Estimated by a model fitted to DFT

alpha-aluminium oxide (R-3c), carbon-beryllium pair (C_Al–Be_Al)
functional: estimated HSE06 hybrid DFT
remark: shallow levels aren't counted
trap level Et − Ev (+2/+1): 0.84 eV

periclase (magnesia), gallium-beryllium pair (Ga_Mg–Be_Mg)
functional: ML-HSE06 hybrid DFT
remark: shallow levels aren't counted
trap level Et − Ev (+2/+1): 0.06 eV

sphalerite (zinc(II) sulfide), sulfur-gallium pair (S_i–Ga_S)
functional: ML-predicted HSE06 hybrid DFT
remark: shallow levels aren't counted
trap level Et − Ev (+1/0): 1.27 eV

ordered Hf0.5Zr0.5O2 (Pc), lithium-lanthanum pair (Li_i–La_Hf), ordered arrangement of the alloy atoms
functional: ML-predicted HSE06 hybrid DFT
remark: shallow levels aren't counted
trap level Et − Ev (+2/+1): 0.5 eV

4H-SiC (P63mc), Cl on Si's site next to P on Si's site
functional: ML-HSE06 hybrid DFT
remark: shallow levels aren't counted
trap level Et − Ev (0/−1): 2.74 eV

α-quartz silicon dioxide (P3_221), selenium-iodine pair (Se_O–I_O)
functional: estimated HSE06 hybrid DFT
remark: shallow levels aren't counted
trap level Et − Ev (+3/+2): 0.29 eV

indium gallium zinc oxide (P2/m), sulfur-aluminum pair (S_O–Al_Zn), ordered arrangement of the alloy atoms
functional: ML-estimated HSE06 hybrid DFT
remark: shallow levels aren't counted
trap level Et − Ev (+5/+3): 0.23 eV

wurtzite AlN (P63mc), Ca on Al's site next to La on Al's site
functional: estimated HSE06 hybrid DFT
remark: shallow levels aren't counted
trap level Et − Ev (0/−1): 1.26 eV

bixbyite indium sesquioxide, scandium-carbon pair (Sc_In–C_O)
functional: ML-predicted HSE06 hybrid DFT
remark: shallow levels aren't counted
trap level Et − Ev (+6/+4): 1.49 eV

baddeleyite (zirconium oxide), beryllium-tantalum pair (Be_i–Ta_Zr)
functional: estimated HSE06 hybrid DFT
remark: shallow levels aren't counted
trap level Et − Ev (−1/−2): 5.13 eV

cubic boron nitride, cobalt-aluminum pair (Co_i–Al_B)
functional: ML-estimated HSE06 hybrid DFT
remark: shallow levels aren't counted
trap level Et − Ev (+1/0): 4.47 eV

β-Si3N4 (P63/m), Sn on Si's site next to a vacancy of N
functional: ML-estimated HSE06 hybrid DFT
remark: shallow levels aren't counted
trap level Et − Ev (+3/+1): 0.14 eV